A fitted model's guesses for possibly hypothetical materials:

[ML-r²SCAN+rVV10 with HSE06 band edges] Ge₂ON₂(110) on top of TiO₂(110) [P4₂/mnm], coincidence cell 2: valence band offset of the film with respect to the substrate = 0.59 eV
[ML-r²SCAN+rVV10 with HSE06 band edges] monoclinic Sr₂AlGeN (P2₁/m), germanium on the nitrogen site, in the growth that favours it most (remark: further charges may be stable): defect formation energy E^f for a mid-gap Fermi level = 2.72 eV
[ML-r²SCAN with hybrid band edges] V₀.₈Nb₀.₂O₂.₅/GaN (remark: a learned potential made the glass; this method failed a lab check): conduction band offset of the insulator with respect to the semiconductor = 0.61 eV
[ML-r²SCAN+rVV10] Rb2Zn2USe6 (C2/m): predicted band gap E_g = 0.84 eV
[ML-DFT-r2SCAN] MnGa2Te2S2 (C2): hole effective mass m_h* = 1.16 m0
[ML-DD-RSH-CAM] hexagonal CuScO₂ (P6₃/mmc), interstitial hydrogen (remark: further charges may be stable): (+/0) CTL above the VBM = 1.83 eV
[ML-DFT-r2SCAN] CrAs (P63/mmc) (remark: without LO-TO splitting): highest-frequency Γ mode without LO–TO splitting = 287 cm-1
[ML-DFT-r2SCAN] (01-12)-oriented rhombohedral Ni₇CrO₁₂ surface (R3): γ_surf = 1.34 J/m²
[ML-HSE06 + SOC] In0.4375Al0.5625As0.4375P0.5625/Al0.1875Ga0.8125As on GaAs(001) (remark: this method failed a lab check): valence band offset of the first layer with respect to the second layer = -0.40 eV
[ML-r²SCAN+rVV10 with HSE06 band edges] monoclinic BiVO₄(010) on top of MgB₉N(10-11): valence band offset of the film with respect to the substrate = -1.96 eV
[ML-HSE06 + SOC] junction between Al₀.₈₇₅Ga₀.₁₂₅As and GaAs₀.₁₂₅P₀.₈₇₅, (001) orientation, at the in-plane lattice constant of Al₀.₉₃₇₅Ga₀.₀₆₂₅P (remark: this method failed a lab check): valence band offset of the first layer with respect to the second layer = 0.07 eV
[ML-r²SCAN+U] Ga2BaO4 (C2/c): hole effective mass m_h* = 6.8 m0